Machine-learning estimates, not calculations

crystal, functional, work of separation W_sep [J/m²]
Cu2CdSnTe4(001) grown on LaOF(001), ML-estimated r²SCAN+rVV10, 0.34